Surrogate-model predictions

* polar orthorhombic HfO2, La_Hf-Te_O pair: ML-predicted HSE06 (remark: shallow levels aren't counted) transition level above valence band (+3/+1) 1.41 eV
* 3C-SiC [F-43m], interstitial K next to interstitial Mn: estimated HSE06 (remark: shallow levels aren't counted) distance of the +2/+1 level below the conduction band 0.96 eV